Estimates for ideal, clean interfaces

Compound & Theory & Remark & Interfacial work of separation [J m-2] \\
\hline
Zn2SnO4(011) [spinel (111)]/BaPbO3(110) junction & ML-estimated r2SCAN+rVV10 & - & 1.9 \\
V2AlC(10-10)/ZrSi(111) junction & ML-estimated r2SCAN+rVV10 & - & 2 \\
BaSrTi2O6(110) [perovskite (100)]/SrO2(001) junction & ML-estimated r2SCAN+rVV10 & - & 0.6 \\
NiSi2(110)/Lu(0001) junction & ML-estimated r2SCAN+rVV10 & - & 3.5 \\
SrH2(100)/Ag3AsSe3(11-20) junction & ML-estimated r2SCAN+rVV10 & - & 0.9 \\
TaB(010)/YPtSb(100) junction & ML-estimated r2SCAN+rVV10 & this method failed a lab check: work of separation & 3.2 \\
TiC(100)/ZrSi2(001) junction & ML-estimated r2SCAN+rVV10 & - & 2.5 \\
IrO2(110)/NaCl(110) junction & ML-estimated r2SCAN+rVV10 & this method failed a lab check: work of separation & 0.9 \\
P21/m NbSe3(001) on I4/mcm Ta5Ge3(110) & ML-estimated r2SCAN+rVV10 & - & 2.5 \\
Be(0001) bonded to polar orthorhombic hafnia-type ZrO2(210) & ML-estimated r2SCAN+rVV10 & this method failed a lab check: a work of adhesion's change between two substrates & 1.2 \\
Ga(010) bonded to NiSi2(111) & ML-estimated r2SCAN+rVV10 & this method has passed no lab check, and failed one on pairs that react & 2 \\
P63mc BeO(11-20) on F-43m InP(111)A & ML-estimated r2SCAN+rVV10 & - & 0.4 \\
P63/mmc Ti2GaC(0001) on I4/m Ga2Te5(100) & ML-estimated r2SCAN+rVV10 & this method failed a lab check: work of separation & 2.8 \\
Hf3Te2(001)/Y2BiO2(001) junction & ML-estimated r2SCAN+rVV10 & - & 1.9 \\
ScSe(100)/Bi2OS2(001) junction & ML-estimated r2SCAN+rVV10 & this method failed a lab check: work of separation & 1.1 \\
YCu5(10-10)/CaS(100) junction & ML-estimated r2SCAN+rVV10 & this method failed a lab check: work of separation & 1 \\
HfSi2(010)/PaAs(100) junction & ML-estimated r2SCAN+rVV10 & - & 2.2 \\
tetragonal MoO2(100)/VTc(111) junction & ML-estimated r2SCAN+rVV10 & - & 2.9 \\
P21 AsS2(100) on Fm-3m Mg2Sn(111) & ML-estimated r2SCAN+rVV10 & - & 1 \\
MoSe2(0001)/ScAl3N4(010) [wurtzite (11-20)] junction & ML-estimated r2SCAN+rVV10 & - & 0.4 \\
Cu(001) bonded to ReO3(110) & ML-estimated r2SCAN+rVV10 & this method has passed no lab check, and failed one on pairs that react & 1.1 \\
Fd-3m LaPt2(110) on Immm CsS(011) & ML-estimated r2SCAN+rVV10 & this method failed a lab check: work of separation & 0.9 \\
Th(110)/K2PtS2(011) junction & ML-estimated r2SCAN+rVV10 & this method failed a lab check: work of separation & 0.8 \\
Pnnm NiSb2(010) on P43212 SiO2(001) & ML-estimated r2SCAN+rVV10 & this method failed a lab check: work of separation & 1.2 \\
BaZrO3(110)/Cu2HgSiTe4(001) junction & ML-estimated r2SCAN+rVV10 & - & 0.7 \\
P63/m Nb3Te4(10-10) on R-3m SrSn2As2(0001) & ML-estimated r2SCAN+rVV10 & - & 0.7 \\
Ir2Si(010)/Ti2O(0001) junction & ML-estimated r2SCAN+rVV10 & - & 5.8 \\
Ir2Si(100)/YGa2(10-11) junction & ML-estimated r2SCAN+rVV10 & - & 3.7 \\
Mo2N(100)/LaRh(001) junction & ML-estimated r2SCAN+rVV10 & - & 2.7 \\
Cu3Au(111)/RhSi(110) junction & ML-estimated r2SCAN+rVV10 & - & 2.8 \\
Re(0001) bonded to rutile-type SiO2(110) & ML-estimated r2SCAN+rVV10 & this method failed a lab check: a work of adhesion's change between two substrates & 1.2 \\
V(100)/KAuO2(010) junction & ML-estimated r2SCAN+rVV10 & this method failed a lab check: work of separation & 0.3 \\